Surrogate-model predictions

compound, symmetry, case, functional, result
rutile SnO2, P4_2/mnm, Nb-for-Sn substitution adjacent to interstitial N, ML-estimated HSE06 hybrid DFT, binding energy of the complex (positive = bound) for E_F at the CBM 1.31 eV
cubic Sc2O3, Ia-3, C-for-O substitution adjacent to a Ta-for-Sc substitution, ML-HSE06 hybrid DFT, binding energy of the complex (positive = bound) for (C_O–Ta_Sc)⁸⁺ from C_O⁶⁺ + Ta_Sc²⁺ -2.63 eV
hexagonal La2O3, -, interstitial Co adjacent to interstitial H, ML-predicted HSE06 hybrid DFT, binding energy of the complex (positive = bound) for (Co_i–H_i)³⁺ from Co_i²⁺ + H_i⁺ -0.14 eV
zinc-blende GaAs, -, Te-for-As substitution adjacent to interstitial Cu, ML-estimated HSE06 hybrid DFT, binding energy of the complex (positive = bound) for E_F at the VBM -0.26 eV
wurtzite AlN, P6_3mc, Zr-for-Al substitution adjacent to interstitial Cl, estimated HSE06 hybrid DFT, binding energy of the complex (positive = bound) for neutral defects 2.69 eV
monoclinic Ga2O3, -, N-for-O substitution adjacent to a Sn-for-Ga substitution, surrogate HSE06 hybrid DFT, binding energy of the complex (positive = bound) for neutral defects 2.48 eV
HfO2, Pca2_1, Si-for-Hf substitution adjacent to interstitial Cr, ML-estimated HSE06 hybrid DFT, binding energy of the complex (positive = bound) for (Si_Hf–Cr_i)⁻ from Si_Hf⁻ + Cr_i⁰ 1.42 eV
wurtzite GaN, P63mc, Ge on Ga's site next to Nb on Ga's site, estimated HSE06 hybrid DFT, binding energy of the complex (positive = bound) for E_F at the CBM 0.08 eV
anatase TiO2, I4_1/amd, interstitial C adjacent to interstitial H, ML-HSE06 hybrid DFT, binding energy of the complex (positive = bound) for (C_i–H_i)⁺ from C_i⁰ + H_i⁺ 0.55 eV
HfZrO4, Pc, "Al on Zr's site next to Fe on Zr's site, an ordered alloy", surrogate HSE06 hybrid DFT, binding energy of the complex (positive = bound) for (Al_Zr–Fe_Zr)⁺ from Al_Zr⁰ + Fe_Zr⁺ 0.48 eV
alpha-quartz SiO2, P3221, Fe on Si's site next to interstitial Cr, surrogate HSE06 hybrid DFT, binding energy of the complex (positive = bound) for (Fe_Si–Cr_i)⁰ from Fe_Si⁻ + Cr_i⁺ 1.87 eV
theta-Al2O3, -, Ti-for-Al substitution adjacent to interstitial H, surrogate HSE06 hybrid DFT, binding energy of the complex (positive = bound) for (Ti_Al–H_i)⁺ from Ti_Al⁰ + H_i⁺ 0.1 eV
4H-SiC, -, Bi-for-C substitution adjacent to a C monovacancy, estimated HSE06 hybrid DFT, binding energy of the complex (positive = bound) for (Bi_C–V_C)³⁺ from Bi_C⁺ + V_C²⁺ 0.91 eV
rock-salt MgO, -, P-for-O substitution adjacent to interstitial Li, ML-predicted HSE06 hybrid DFT, binding energy of the complex (positive = bound) for (P_O–Li_i)²⁺ from P_O⁺ + Li_i⁺ -0.12 eV
ceria (CeO2), Fm-3m, Si-for-O substitution adjacent to an O self-interstitial, ML-predicted HSE06 hybrid DFT, binding energy of the complex (positive = bound) for (Si_O–O_i)²⁺ from Si_O²⁺ + O_i⁰ 2.52 eV
bixbyite In2O3, -, F-for-O substitution adjacent to interstitial Ni, ML-predicted HSE06 hybrid DFT, binding energy of the complex (positive = bound) for neutral defects 0.14 eV
cubic Y2O3, -, Be-for-Y substitution adjacent to a Zr-for-Y substitution, estimated HSE06 hybrid DFT, binding energy of the complex (positive = bound) for neutral defects 4.4 eV
Si-I, -, substitutional S dopant adjacent to interstitial Ni, ML-estimated HSE06 hybrid DFT, binding energy of the complex (positive = bound) for (S_Si–Ni_i)⁰ from S_Si⁰ + Ni_i⁰ 0.43 eV
zircon (ZrSiO4), -, La-for-Si substitution adjacent to a Re-for-Zr substitution, ML-estimated HSE06 hybrid DFT, binding energy of the complex (positive = bound) for (La_Si–Re_Zr)⁺ from La_Si⁻ + Re_Zr²⁺ 1.2 eV
wurtzite ZnO, P63mc, La on Zn's site next to interstitial F, estimated HSE06 hybrid DFT, binding energy of the complex (positive = bound) for neutral defects 2.97 eV
C, Fd-3m, B on C's site next to F on C's site, ML-predicted HSE06 hybrid DFT, binding energy of the complex (positive = bound) for (B_C–F_C)⁰ from B_C⁻ + F_C⁺ 3.12 eV
hafnon (HfSiO4), -, C-for-O substitution adjacent to a Cu-for-Si substitution, ML-predicted HSE06 hybrid DFT, binding energy of the complex (positive = bound) for neutral defects 6.58 eV
tetragonal SrTiO3, -, Si-for-Ti substitution adjacent to a W-for-Ti substitution, surrogate HSE06 hybrid DFT, binding energy of the complex (positive = bound) for neutral defects -0.13 eV
monoclinic ZrO2, -, Ge-for-Zr substitution adjacent to interstitial Be, ML-predicted HSE06 hybrid DFT, binding energy of the complex (positive = bound) for (Ge_Zr–Be_i)²⁻ from Ge_Zr²⁻ + Be_i⁰ 0.74 eV
molybdenite (MoS2), P6_3/mmc, Fe-for-Mo substitution adjacent to a Ge-for-Mo substitution, ML-predicted HSE06 hybrid DFT, binding energy of the complex (positive = bound) for (Fe_Mo–Ge_Mo)²⁻ from Fe_Mo⁰ + Ge_Mo²⁻ -0.14 eV
InGaZnO4, P2/m, "Nb-for-In substitution adjacent to a W-for-In substitution, ordered alloy", ML-predicted HSE06 hybrid DFT, binding energy of the complex (positive = bound) for neutral defects -0.41 eV
h-BN, P63/mmc, Ni on B's site next to interstitial Na, ML-predicted HSE06 hybrid DFT, binding energy of the complex (positive = bound) for (Ni_B–Na_i)⁰ from Ni_B⁻ + Na_i⁺ 1.86 eV
cubic BAs, F-43m, Y on B's site next to a vacancy of B, surrogate HSE06 hybrid DFT, binding energy of the complex (positive = bound) for (Y_B–V_B)⁰ from Y_B⁰ + V_B⁰ 1.05 eV
CuAu-I ordered In0.5Ga0.5As, -, "Hf-for-Ga substitution adjacent to interstitial H, ordered alloy", estimated HSE06 hybrid DFT, binding energy of the complex (positive = bound) for E_F at the CBM 0.1 eV
Si2N2O, Cmc21, O on N's site next to interstitial Fe, ML-predicted HSE06 hybrid DFT, binding energy of the complex (positive = bound) for (O_N–Fe_i)⁰ from O_N⁰ + Fe_i⁰ 1.29 eV
diamond-cubic Ge, Fd-3m, substitutional S dopant adjacent to interstitial C, ML-predicted HSE06 hybrid DFT, binding energy of the complex (positive = bound) for (S_Ge–C_i)⁺ from S_Ge⁺ + C_i⁰ 1.7 eV
rutile GeO2, P42/mnm, Li on Ge's site next to interstitial Na, surrogate HSE06 hybrid DFT, binding energy of the complex (positive = bound) for (Li_Ge–Na_i)⁺ from Li_Ge⁰ + Na_i⁺ 0.8 eV